1. C$_{19}$H$_{21}$PO$_{3}$ in P1, triclinic: ML-r2SCAN with spin–orbit coupling r2SCAN+SOC band gap 3.95 eV
2. Be$_{4}$Mo$_{3}$O$_{16}$W in P-43m, cubic: ML-r2SCAN with spin–orbit coupling r2SCAN+SOC band gap 3.62 eV
3. F$_{13}$Ra$_{4}$S$_{3}$ScSr$_{4}$ in P-1, triclinic: ML-r2SCAN with spin–orbit coupling r2SCAN+SOC band gap 3.62 eV
4. LiAlSn in F-43m: ML-r2SCAN with spin–orbit coupling r2SCAN+SOC band gap 0.09 eV
5. I$_{6}$MgPb$_{2}$ in C2/m, monoclinic: ML-r2SCAN with spin–orbit coupling r2SCAN+SOC band gap 2.19 eV
6. barium orthoborate (Ba$_{3}$(BO$_{3}$)$_{2}$) in R-3c, rhombohedral: ML-r2SCAN with spin–orbit coupling r2SCAN+SOC band gap 4.81 eV
7. As$_{2}$Cs$_{8}$Se in Immm, orthorhombic: ML-r2SCAN with spin–orbit coupling r2SCAN+SOC band gap 0.76 eV
8. Be$_{2}$O$_{9}$Sn$_{2}$SrTi in C2/c, monoclinic: ML-r2SCAN with spin–orbit coupling r2SCAN+SOC band gap 3.20 eV
9. ClHSSr in P6$_{3}$mc, hexagonal: ML-r2SCAN with spin–orbit coupling r2SCAN+SOC band gap 4.51 eV
10. TlAgBaF6 in P42nm: ML-r2SCAN with spin–orbit coupling r2SCAN+SOC band gap 1.37 eV
11. MgO$_{11}$Ti$_{5}$ in Pnma, orthorhombic: ML-r2SCAN with spin–orbit coupling r2SCAN+SOC band gap 3.15 eV
12. RbNpCl5 in C2/c: ML-r2SCAN with spin–orbit coupling r2SCAN+SOC band gap 1.53 eV
13. C$_{12}$H$_{8}$CuClN$_{2}$ in P-1, triclinic: ML-r2SCAN with spin–orbit coupling r2SCAN+SOC band gap 1.18 eV
14. Ge$_{2}$K$_{2}$Mg$_{2}$O$_{7}$ in P-31m, trigonal: ML-r2SCAN with spin–orbit coupling r2SCAN+SOC band gap 4.50 eV
15. BiLaO$_{3}$ in Pnma, orthorhombic: ML-r2SCAN with spin–orbit coupling r2SCAN+SOC band gap 2.76 eV
16. Ba$_{2}$CeGeO$_{6}$ in Fm-3m, cubic: ML-r2SCAN with spin–orbit coupling r2SCAN+SOC band gap 2.14 eV
17. As$_{2}$GeO$_{7}$ in P2$_{1}$, monoclinic: ML-r2SCAN with spin–orbit coupling r2SCAN+SOC band gap 3.51 eV
18. C$_{9}$H$_{19}$BN$_{4}$O$_{5}$ in Cc, monoclinic: ML-r2SCAN with spin–orbit coupling r2SCAN+SOC band gap 4.85 eV
19. C$_{3}$H$_{5}$ClN$_{2}$O in P2$_{1}$/c, monoclinic: ML-r2SCAN with spin–orbit coupling r2SCAN+SOC band gap 4.55 eV
20. K$_{3}$La$_{2}$O$_{6}$Y in C2/m, monoclinic: ML-r2SCAN with spin–orbit coupling r2SCAN+SOC band gap 4.27 eV
21. Ge$_{2}$K$_{2}$Se$_{5}$ in C2/c, monoclinic: ML-r2SCAN with spin–orbit coupling r2SCAN+SOC band gap 1.97 eV
22. GaKSe$_{3}$Zn in P2$_{1}$, monoclinic: ML-r2SCAN with spin–orbit coupling r2SCAN+SOC band gap 2.25 eV
23. Sc2CoIrSb2 in Pm: ML-r2SCAN with spin–orbit coupling r2SCAN+SOC band gap 0.52 eV
24. Br$_{5}$Ca$_{2}$Na in Cmcm, orthorhombic: ML-r2SCAN with spin–orbit coupling r2SCAN+SOC band gap 5.02 eV
25. Cr$_{2}$H$_{4}$O$_{10}$Sn$_{6}$Zn in C2/c, monoclinic: ML-r2SCAN with spin–orbit coupling r2SCAN+SOC band gap 1.74 eV
26. BrH$_{5}$N$_{2}$O$_{3}$S$_{6}$ in P2$_{1}$, monoclinic: ML-r2SCAN with spin–orbit coupling r2SCAN+SOC band gap 2.58 eV
27. Ba$_{6}$BrH$_{2}$N$_{3}$ in P-3m1, trigonal: ML-r2SCAN with spin–orbit coupling r2SCAN+SOC band gap 1.26 eV
28. KGaBr3 in Pnnm: ML-r2SCAN with spin–orbit coupling r2SCAN+SOC band gap 3.68 eV
29. Cs$_{7}$F$_{24}$FrRb$_{4}$Tl$_{4}$ in P1, triclinic: ML-r2SCAN with spin–orbit coupling r2SCAN+SOC band gap 3.75 eV
30. β-oxalic acid (C$_{2}$H$_{2}$O$_{4}$): ML-r2SCAN with spin–orbit coupling r2SCAN+SOC band gap 3.79 eV
31. O$_{3}$SSe$_{2}$Sr$_{6}$ in P-43m, cubic: ML-r2SCAN with spin–orbit coupling r2SCAN+SOC band gap 2.72 eV
32. AgBiNiS$_{3}$ in P2$_{1}$2$_{1}$2$_{1}$, orthorhombic: ML-r2SCAN with spin–orbit coupling r2SCAN+SOC band gap 0.53 eV